Estimates for ideal, clean interfaces

Calculations on Cr(110) on Na2O(110) (antifluorite structure) with ML-estimated r²SCAN+rVV10 (remark: this method failed a lab check: a work of adhesion's change between two substrates) yield a work of separation W_sep of 1.5 J m⁻².

With ML-estimated r²SCAN+rVV10, we obtain for a film of Ti(0001) [P63/mmc] on LuIr2(100) [Fd-3m] a work of separation W_sep of 5 J m⁻².

Calculations on P63/mmc Mg(0001) on R-3m MoB2(01-12) with ML-estimated r²SCAN+rVV10 yield a work of separation W_sep of 2.7 J m⁻².

Calculations on Co(0001) on C-ended Ti3AlC(111) (antiperovskite structure) with ML-estimated r²SCAN+rVV10 (remark: this method has passed no lab check, and failed one on pairs that react) yield a work of separation W_sep of 4.5 J m⁻².